Learned estimates of DFT results for real and hypothetical materials

Na4Fe5O10 (P21/m) was studied in ML-r2SCAN+U, where its energy of the lowest non-ferromagnetic order relative to the ferromagnetic state equals -90 meV per magnetic atom.